Surrogate-model predictions for real and hypothetical materials.

formula; symmetry; method; result
AgGaSn3 (13-4) surface; C2/m; ML-RPBE; energy of hydrogen adsorption with the revised Perdew–Burke–Ernzerhof (RPBE) functional 0.38 eV
Ca(001) on top of orthorhombic perovskite-structured LaScO3(100); -; ML-r2SCAN+rVV10 with HSE06 band edges; Schottky barrier to the conduction band 1.22 eV